Calculated results with some random noise added

formula  space group  system  theory  remark  result
HfO2  Pca21  Ti on Hf's site next to a vacancy of Hf  approximate DFT-HSE06  Ti_Hf–v_Hf(-6) may not be converged; Ti_Hf–v_Hf can rearrange into a lower defect; v_Hf(-4) may not be converged; v_Hf can rearrange into a lower defect  binding energy of the complex (energy cost of separating the pair) for (Ti_Hf-V_Hf)⁶⁻ from Ti_Hf²⁻ + V_Hf⁴⁻ -0.79 eV
4H-SiC  -  complex of S replacing C and As replacing Si (SC–AsSi)  approximate DFT-HSE06  -  (2+/1+) CTL below the CBM 1.45 eV
monoclinic HfZrO₄  Pc  complex of Mg replacing Hf and Al replacing Hf (MgHf–AlHf), compositionally ordered alloy  approximate DFT-HSE06  the host may rearrange around Al_Hf–Mg_Hf(0); the host may rearrange around Mg_Hf(0)  binding energy of the complex (energy cost of separating the pair) for (Al_Hf-Mg_Hf)⁰ from Al_Hf⁰ + Mg_Hf⁰ 1.64 eV
low quartz (SiO₂)  -  complex of F replacing O and As replacing Si (FO–AsSi)  approximate DFT-HSE06  -  binding energy of the complex (energy cost of separating the pair) for (As_Si-F_O)²⁺ from As_Si¹⁺ + F_O¹⁺ -1.27 eV
hexagonal GaN  -  complex of an interstitial H atom and As replacing N (Hᵢ–As_N)  approximate DFT-HSE06  -  binding energy of the complex (energy cost of separating the pair) for (As_N-Hᵢ)¹⁻ from As_N⁰ + Hᵢ¹⁻ 0.15 eV
InGaZnO4  P2/m  W on In's site next to interstitial O, an ordered alloy  approximate DFT-HSE06  -  binding energy of the complex (energy cost of separating the pair) for (W_In-Oᵢ)¹⁺ from W_In¹⁺ + Oᵢ⁰ 1.85 eV
monoclinic ZrO₂  -  complex of an interstitial F atom and La replacing Zr (Fᵢ–La_Zr)  approximate DFT-HSE06  the host may rearrange around La_Zr–F_i(0)  (0/2−) CTL above the VBM 1.41 eV
HfSiO4  I41/amd  vacancy of O next to interstitial H  approximate DFT-HSE06  the atom fills the vacancy  binding energy of the complex (energy cost of separating the pair) for (V_O-Hᵢ)¹⁺ from V_O⁰ + Hᵢ¹⁺ 1.72 eV
In2O3  Ia-3  Sc migration by the vacancy mechanism, bixbyite, on In's site, paired with a vacancy of In, charge -3  approximate DFT-HSE06  -  migration energy (Em) for three-dimensional transport 2.26 eV
alpha-Al2O3  R-3c  C on Al's site next to Si on Al's site  approximate DFT-HSE06  the host may rearrange around C_Al(-2)  binding energy of the complex (energy cost of separating the pair) for (C_Al-Si_Al)¹⁻ from C_Al²⁻ + Si_Al¹⁺ 1.78 eV
diamond cubic Si  -  complex of an interstitial Co atom and Sn on a lattice site (Coᵢ–Sn_Si)  approximate DFT-HSE06  at or just beyond a band edge in HSE06  (1+/0) CTL above the VBM 1.46 eV
cubic diamond (C)  -  complex of N on a lattice site and N on a lattice site (NC–NC)  approximate DFT-HSE06  -  binding energy of the complex (energy cost of separating the pair) for (N_C-N_C)¹⁺ from N_C⁰ + N_C¹⁺ 1.71 eV